Rough figures, taken from calculations and perturbed at random

monoclinic HfO2, pair made of Hf-site Sr and O-site N
functional: approximate hybrid DFT (HSE06)
remark: the host may rearrange around N_O(+3); the host may rearrange around Sr_Hf(0)
pairing energy (energy cost of separating the pair) for (N_{O}–Sr_{Hf}) (q = +3) from N_{O} (q = +3) + Sr_{Hf} (q = 0): 2.63 eV

4H-SiC (space group P63mc), Cl on C's site next to a vacancy of C
functional: approximate hybrid DFT (HSE06)
pairing energy (energy cost of separating the pair) for (Cl_{C}–Va_{C}) (q = +2) from Cl_{C} (q = +2) + Va_{C} (q = 0): 3 eV

wurtzite GaN (space group P63mc), C on Ga's site next to Ca on Ga's site
functional: approximate hybrid DFT (HSE06)
pairing energy (energy cost of separating the pair) for (C_{Ga}–Ca_{Ga}) (q = +1) from C_{Ga} (q = +1) + Ca_{Ga} (q = 0): 1.65 eV